Machine-learning estimates, not calculations

| Crystal | Symmetry | System | Functional | Remark | Result |
|---|---|---|---|---|---|
| w-AlN | - | Na interstitial complexed with Fe substituting for Al (Na_i–Fe_Al) | surrogate DFT-HSE06 | shallow levels aren't counted | donor ionization energy (+/0) 3.07 eV |
| monoclinic Ga2O3 | - | Li interstitial complexed with Si substituting for O (Li_i–Si_O) | estimated DFT-HSE06 | shallow levels aren't counted | transition level ε(+/-) measured down from the CBM 0.97 eV |
| ZnTe | F-43m | Ge substituting for Zn complexed with Cl substituting for Te (Ge_Zn–Cl_Te) | estimated DFT-HSE06 | shallow levels aren't counted | transition level ε(3+/+) measured down from the CBM 2.05 eV |
| wurtzite GaN | P63mc | F on N's site next to Hf on Ga's site | surrogate DFT-HSE06 | shallow levels aren't counted | transition level ε(3+/+) measured down from the CBM 1.31 eV |
| MgO | Fm-3m | Y substituting for Mg complexed with As substituting for Mg (Y_Mg–As_Mg) | ML-estimated DFT-HSE06 | shallow levels aren't counted | transition level ε(3+/2+) measured down from the CBM 4.52 eV |
| InGaZnO4 | P2/m | Ba on Ga's site next to Si on Ga's site, an ordered alloy | ML-DFT-HSE06 | shallow levels aren't counted | transition level ε(2+/+) measured down from the CBM 2.5 eV |
| 4H-SiC | P63mc | O interstitial complexed with the Cu interstitial (O_i–Cu_i) | ML-predicted DFT-HSE06 | shallow levels aren't counted | transition level ε(+/-) measured down from the CBM 1 eV |
| corundum (Al2O3) | - | Cr interstitial complexed with K substituting for Al (Cr_i–K_Al) | surrogate DFT-HSE06 | shallow levels aren't counted | transition level ε(3+/2+) measured down from the CBM 7.7 eV |
| h-BN | - | Fe interstitial complexed with a N vacancy defect (Fe_i–Vac_N) | ML-predicted DFT-HSE06 | shallow levels aren't counted | transition level ε(2+/+) measured down from the CBM 4.74 eV |
| alpha-quartz GeO2 | - | Na interstitial complexed with an O vacancy defect (Na_i–Vac_O) | ML-estimated DFT-HSE06 | shallow levels aren't counted | transition level ε(3+/+) measured down from the CBM 3.49 eV |
| diamond cubic Si | - | Mn interstitial complexed with the Fe interstitial (Mn_i–Fe_i) | ML-estimated DFT-HSE06 | shallow levels aren't counted | transition level ε(2+/+) measured down from the CBM 0.8 eV |
| baddeleyite-type HfO2 | - | Hf vacancy defect complexed with Lu substituting for Hf (Vac_Hf–Lu_Hf) | estimated DFT-HSE06 | shallow levels aren't counted | transition level ε(-/3-) measured down from the CBM 3.51 eV |